Calculated results with some random noise added

β-Ga2O3, Be atom occupying a Ga site paired with C substituting for O / approximate HSE06 (remark: the host may rearrange around C_O(+2)) / binding energy (attraction positive) for Be_Ga(-1) + C_O(+2) → Be_Ga–C_O(+1): 0.53 eV
wurtzite GaN, one Li atom in place of a host Ga atom with the Cd-on-Ga substitution as its nearest neighbour / approximate HSE06 (remark: the host may rearrange around Cd_Ga–Li_Ga(+1)) / pair binding energy for a Fermi level at the valence band's top: 1.3 eV